Learned estimates of DFT results for materials that may not exist

ML-DFT-r2SCAN predicts that Hf10ZrBi3Sb2As4 [P4/mmm] has a Debye temperature of 229 K. ML-DFT-r2SCAN gives Zn4Cr2FeSn2Ir9Au2 [P4/mmm] a VLT (10 nm film) of 18.6 %.